Surrogate-model predictions

With surrogate HSE06, we obtain for the nearest-neighbour pair of the Sc_Hf substitutional defect and the W-on-Hf substitution in polar orthorhombic HfO2 a binding energy (Fermi level at the host's own trapped hole's level) of -0.02 eV.